Estimated by a model fitted to DFT

Compound; Functional; Remark; Result
Na(100) [Im3̄m]/CoGe(110) [C2/m] interface; estimated r²SCAN+rVV10; -; work per unit area to separate the interface into two free surfaces 1.52 J/m^2
V-terminated VB₂(0001) (aluminium diboride type)/Al₃Sc(111) interface; estimated r²SCAN+rVV10; this method has passed no lab check, and failed one on pairs that react; reversible work per unit area to separate the interface into two free surfaces 4.12 J/m^2
S-terminated Ti₂SC(0001) (211 MAX type)/Tl(0001) interface; estimated r²SCAN+rVV10; this method has passed no lab check, and failed one on pairs that react; reversible work per unit area to separate the interface into two free surfaces 1.13 J/m^2
ZrO₂(100) [P4₂/nmc]/LuNbO₄(010) [C2/c] interface; estimated r²SCAN+rVV10; -; work per unit area to separate the interface into two free surfaces 1.21 J/m^2
Rh(111) [Fm3̄m]/Tc(0001) [P6₃/mmc] interface; estimated r²SCAN+rVV10; -; work per unit area to separate the interface into two free surfaces 6.16 J/m^2
Ti₃Al(0001) [P6₃/mmc]/BaCu₄S₃(010) [Cmcm] interface; estimated r²SCAN+rVV10; this method failed a lab check: work of separation; work per unit area to separate the interface into two free surfaces 2.24 J/m^2
Pnma GdScO3(100) on R3c BiAlO3(11-20); estimated r²SCAN+rVV10; -; work per unit area to separate the interface into two free surfaces 3.14 J/m^2
Fm-3m Al(100) on Fm-3m Rh(111); estimated r²SCAN+rVV10; -; work per unit area to separate the interface into two free surfaces 5.02 J/m^2